The numbers that follow are not calculations or measurements: all are machine-learned estimates of what the specified method would give. Some random noise has been added.

In the case of Mg at a site normally held by Si with one F atom in an interstitial position as its nearest neighbour in SiGe, the binding energy (cost of moving the two defects far apart, all species neutral) from ML-HSE06 is about 1.4 eV.
Q: What is the ML-HSE06 pair binding energy (neutral charge states, negative if unbound) for Ti on the Ge sublattice and a single Mo atom replacing Ge on neighbouring sites in Ge (Fd-3m)? A: 0.7 eV.
With ML-HSE06, the binding energy (neutral pair relative to its separate neutral parts, positive if bound) for one Zn atom in place of a host Ge atom in the first coordination shell of the Se-on-Si substitution in SiGe, ordered as zinc blende (the real alloy is random) is 2.09 eV.
Density functional theory with ML-HSE06 puts the pair binding energy for Ge with the Zr_i defect sitting right next to one Br atom in place of a host Ge atom (remark: all defects neutral) at 2.8 eV.
ML-HSE06 defect binding energy (pair and separate parts all uncharged, positive means bound) for the nearest-neighbour configuration of the La-on-Si substitution and an interstitial W atom in silicon: 2.6 eV.
